Rough figures, taken from calculations and perturbed at random

approximate HSE06 predicts that S on the O site paired with a missing O atom in monoclinic HfO2 (remark: S_O–v_O(+6) is lower with its parts further apart; S_O–v_O(+6) has rearranged away from the named sites; S_O–v_O(+6) may not be converged; the host may rearrange around S_O–v_O(+6); a level of S_O–v_O may be missing) has a thermodynamic +6/+4 level above the valence band of 0.71 eV.